Estimates for ideal, clean interfaces

I4/mcm Hf2Ge(101) on Fm-3m RbI(100) by ML-estimated r²SCAN+rVV10 (remark: this method failed a lab check: work of separation) => work of separation 0.53 J m⁻²
tetragonal WSi2(101) on top of cubic YPt3(100) by ML-estimated r²SCAN+rVV10 => work of separation 4.47 J m⁻²
cubic CoSi2(111) on top of cubic LuS(100) by ML-estimated r²SCAN+rVV10 => work of separation 1.98 J m⁻²
P42/mnm Ti2N(210) on P-6m2 WC(10-10) by ML-estimated r²SCAN+rVV10 => work of separation 5.31 J m⁻²
Fm-3m NbN(100) on F-43m BN(100) by ML-estimated r²SCAN+rVV10 (remark: this method failed a lab check: work of separation) => work of separation 2.83 J m⁻²
cubic V3Sn(111) on top of tetragonal ZrO2(101) by ML-estimated r²SCAN+rVV10 (remark: this method failed a lab check: work of separation) => work of separation 2.24 J m⁻²
trigonal MgI2(0001) on top of cubic Cs2SnCl6(111) by ML-estimated r²SCAN+rVV10 => work of separation 0.2 J m⁻²
tetragonal Hf3Ge(110) on top of cubic CeO2(110) by ML-estimated r²SCAN+rVV10 (remark: this method failed a lab check: work of separation) => work of separation 3.46 J m⁻²
hexagonal ZrNi3(0001) on top of cubic HfRu(110) by ML-estimated r²SCAN+rVV10 => work of separation 4.42 J m⁻²
1T-PtTe2(0001) on top of α-W(111) by ML-estimated r²SCAN+rVV10 => work of separation 2.15 J m⁻²
tetragonal TiAl(110) on top of chalcopyrite-type CuPN2(110) by ML-estimated r²SCAN+rVV10 (remark: this method failed a lab check: work of separation) => work of separation 3 J m⁻²
fluorite-type NiSi2(111) on top of rhombohedral Ni3S2(01-12) by ML-estimated r²SCAN+rVV10 => work of separation 2.83 J m⁻²
tetragonal TaO2(100) on top of CsCl-type SmRh(110) by ML-estimated r²SCAN+rVV10 => work of separation 1.91 J m⁻²
D88 Ti5Si3(10-11) on top of tetragonal Si3Ge(112) [diamond structure (110)] by ML-estimated r²SCAN+rVV10 (remark: this method failed a lab check: work of separation) => work of separation 3.15 J m⁻²
TaN(10-10) (P-6m2) on top of orthorhombic CaNb2O4(010) by ML-estimated r²SCAN+rVV10 (remark: this method failed a lab check: work of separation) => work of separation 1.46 J m⁻²
P-3m1 Ta2C(01-11) on I-42m Cu2CdSiTe4(110) by ML-estimated r²SCAN+rVV10 (remark: this method failed a lab check: work of separation) => work of separation 1.8 J m⁻²
orthorhombic Pb2OClF(010) on top of cubic SrTiO3(110) by ML-estimated r²SCAN+rVV10 => work of separation 0.68 J m⁻²
Fm-3m Cu(100) on P3121 AlPO4(0001) by ML-estimated r²SCAN+rVV10 (remark: this method failed a lab check: work of separation) => work of separation 1.23 J m⁻²
cubic KHgF3(110) on top of tetragonal CuGaSe2(110) by ML-estimated r²SCAN+rVV10 => work of separation 1.07 J m⁻²
P63/mmc Mg(10-11) on Fm-3m Co(100) by ML-estimated r²SCAN+rVV10 => work of separation 2.89 J m⁻²
Cmcm VB(111) on Cmce CoGe2(110) by ML-estimated r²SCAN+rVV10 => work of separation 3.8 J m⁻²
cubic MgAu(111) on top of orthorhombic CoB(001) by ML-estimated r²SCAN+rVV10 => work of separation 2.67 J m⁻²
cubic TlBr(110) on top of rhombohedral KErTe2(10-14) by ML-estimated r²SCAN+rVV10 => work of separation 0.41 J m⁻²
Fm-3m InTe(100) on P213 CoSi(111) by ML-estimated r²SCAN+rVV10 => work of separation 1.88 J m⁻²
R-3m Ba3V2O8(0001) on P-3m1 TiS2(0001) by ML-estimated r²SCAN+rVV10 => work of separation 0.34 J m⁻²
tetragonal Ba2PbO4(001) on top of cubic AgSbF6(100) by ML-estimated r²SCAN+rVV10 => work of separation 0.97 J m⁻²
Pnma PdSi(101) on Pnma BaCu2S2(100) by ML-estimated r²SCAN+rVV10 (remark: this method failed a lab check: work of separation) => work of separation 1.84 J m⁻²
I41/amd Mo2N(001) on Pm-3m ScPt(110) by ML-estimated r²SCAN+rVV10 => work of separation 2.86 J m⁻²
hexagonal Sr(0001) on top of CsCl-type TmTl(110) by ML-estimated r²SCAN+rVV10 => work of separation 1.34 J m⁻²
P-62m Pd2Si(10-10) on I41/amd YVO4(100) by ML-estimated r²SCAN+rVV10 (remark: this method failed a lab check: work of separation) => work of separation 0.96 J m⁻²
cubic BaO(100) on top of hexagonal MoSe2(0001) by ML-estimated r²SCAN+rVV10 => work of separation 0.4 J m⁻²
Pm-3m SrMg(110) on P4/nmm AgLaOS(102) by ML-estimated r²SCAN+rVV10 (remark: this method failed a lab check: work of separation) => work of separation 1.3 J m⁻²